Task: estimate the ML-DFT (r2SCAN) result for a-SiO₂/a-HfO₂ (oxide layer: 75% Ca + 25% Zn) (remark: a learned potential made the glass; this method failed a lab check; the HfO2 is largely crystalline).
Answer: threshold voltage shift ΔVth -0.781 V

Task: estimate the ML-DFT (r2SCAN) result for a-SiO₂/a-HfO₂ (oxide layer: 50% Y + 50% Mo) (remark: a learned potential made the glass; this method failed a lab check; the HfO2 is largely crystalline).
Answer: threshold voltage shift ΔVth -0.264 V

Q: What does ML-DFT (r2SCAN) give for a-SiO₂/a-HfO₂ (oxide layer: 50% Ra + 50% Sm) (remark: a learned potential made the glass; this method failed a lab check; the HfO2 is largely crystalline)?
A: The threshold voltage shift ΔVth is -0.831 V.

Q: What does ML-DFT (r2SCAN) give for amorphous SiO2/HfO2 with an oxide layer of Al (remark: a learned potential made the glass; this method failed a lab check; the HfO2 is largely crystalline)?
A: The threshold voltage shift ΔVth is 0.200 V.

Task: estimate the ML-DFT (r2SCAN) result for amorphous SiO2/HfO2 with an oxide layer of 75% P and 25% Pa (remark: a learned potential made the glass; this method failed a lab check; the HfO2 is largely crystalline).
Answer: threshold voltage shift ΔVth -0.555 V

Q: What does ML-DFT (r2SCAN) give for a-SiO₂/a-HfO₂ (oxide layer: 75% Li + 25% V) (remark: a learned potential made the glass; this method failed a lab check; the HfO2 is largely crystalline)?
A: The threshold voltage shift ΔVth is -0.825 V.

Task: estimate the ML-DFT (r2SCAN) result for amorphous SiO2/HfO2 with an oxide layer of 50% Eu and 50% Ho (remark: a learned potential made the glass; this method failed a lab check; the HfO2 is largely crystalline).
Answer: threshold voltage shift ΔVth -0.395 V

Q: What does ML-DFT (r2SCAN) give for a-SiO₂/a-HfO₂ (oxide layer: 75% W + 25% Mg) (remark: a learned potential made the glass; this method failed a lab check; the HfO2 is largely crystalline)?
A: The threshold voltage shift ΔVth is -0.194 V.

Task: estimate the ML-DFT (r2SCAN) result for a-SiO₂/a-HfO₂ (oxide layer: 75% W + 25% Ti) (remark: a learned potential made the glass; this method failed a lab check; the HfO2 is largely crystalline).
Answer: threshold voltage shift ΔVth -0.191 V

Task: estimate the ML-DFT (r2SCAN) result for amorphous SiO2/HfO2 with an oxide layer of 50% Li and 50% Zr (remark: a learned potential made the glass; this method failed a lab check; the HfO2 is largely crystalline).
Answer: threshold voltage shift ΔVth -0.561 V

Q: What does ML-DFT (r2SCAN) give for a-SiO₂/a-HfO₂ (oxide layer: 75% Tl + 25% Lu) (remark: a learned potential made the glass; this method failed a lab check; the HfO2 is largely crystalline)?
A: The threshold voltage shift ΔVth is -0.972 V.

Q: What does ML-DFT (r2SCAN) give for a-SiO₂/a-HfO₂ (oxide layer: 75% Ti + 25% Nd) (remark: a learned potential made the glass; this method failed a lab check; the HfO2 is largely crystalline)?
A: The threshold voltage shift ΔVth is -0.186 V.

Q: What does ML-DFT (r2SCAN) give for a-SiO₂/a-HfO₂ (oxide layer: 75% Sm + 25% Al) (remark: a learned potential made the glass; this method failed a lab check; the HfO2 is largely crystalline)?
A: The threshold voltage shift ΔVth is -0.388 V.

Task: estimate the ML-DFT (r2SCAN) result for a-SiO₂/a-HfO₂ (oxide layer: 75% Lu + 25% Gd) (remark: a learned potential made the glass; this method failed a lab check; the HfO2 is largely crystalline).
Answer: threshold voltage shift ΔVth -0.292 V

Q: What does ML-DFT (r2SCAN) give for amorphous SiO2/HfO2 with an oxide layer of 75% Ga and 25% Nd (remark: a learned potential made the glass; this method failed a lab check; the HfO2 is largely crystalline)?
A: The threshold voltage shift ΔVth is -0.122 V.

Q: What does ML-DFT (r2SCAN) give for a-SiO₂/a-HfO₂ (oxide layer: 75% Te + 25% Nb) (remark: a learned potential made the glass; this method failed a lab check; the HfO2 is largely crystalline)?
A: The threshold voltage shift ΔVth is -0.803 V.